Estimated by a model fitted to DFT

ML-predicted r²SCAN+rVV10 gives Pbam PbZrO3(100) on Cmcm AgCuS(010) a work of separation of 0.5 J/m².
ML-predicted r²SCAN+rVV10 predicts that TiAl(001) on top of AlP(100) (remark: this method failed a lab check: work of separation) has a work of separation of 3.9 J/m².
ML-predicted r²SCAN+rVV10 gives P-4m2 Ga2AsP(100) [zincblende (110)] on Fm-3m SrF2(110) a work of separation of 0.8 J/m².
ML-predicted r²SCAN+rVV10 gives FeB(001) on top of Re(0001) a work of separation of 4.4 J/m².
ML-predicted r²SCAN+rVV10 predicts that Mg<sub>3</sub>Sb<sub>2</sub>(10-11) on top of CdTe(111)B has a work of separation of 0.8 J/m².
ML-predicted r²SCAN+rVV10 gives PtSb(10-10) on top of CaF<sub>2</sub>(111) (remark: this method failed a lab check: work of separation) a work of separation of 0.2 J/m².
ML-predicted r²SCAN+rVV10 gives LuPd(100) on top of TaO<sub>2</sub>(100) a work of separation of 2.3 J/m².
ML-predicted r²SCAN+rVV10 gives NiAs(10-10) on top of BeSiN<sub>2</sub>(010) (remark: this method failed a lab check: work of separation) a work of separation of 1.3 J/m².